* Zr2W6N3 in Pmma: ML-r2SCAN meta-GGA E_f -0.7 eV atom⁻¹
* AgLaSeO in R-3m: ML-r2SCAN+rVV10 E_f -2.2 eV atom⁻¹